According to an ML model of the study of a defect (r2SCAN+rVV10, against HSE06's band edges), a F atom occupying a Se lattice site in tungsten diselenide in P63/mmc (remark: further charges may be stable) has a defect formation energy for a midgap Fermi level, minimized over the allowed atomic chemical potentials of 1.9 eV. According to ML-r2SCAN+rVV10 with HSE06 band edges, a Sb atom occupying a Sn lattice site in wurtz-kesterite Ag2CdSnS4 (in the growth that favours it most) (remark: further charges may be stable) has an energy of defect formation with the Fermi level at the gap centre of 0.5 eV. According to ML-r2SCAN+rVV10 with HSE06 band edges, a native Sr interstitial in Sr3Al6As4P4 in Pmmn (in the growth that favours it most) (remark: further charges may be stable) has an energy of defect formation with the Fermi level at the gap centre of 2.7 eV. At the ML-r2SCAN with HSE06 band edges level, a Cl atom occupying an O lattice site in Bi6HfO8(PO4)2 in C2 (in the growth that favours it most) (remark: further charges may be stable) shows an energy of defect formation with the Fermi level at the gap centre of 1.2 eV.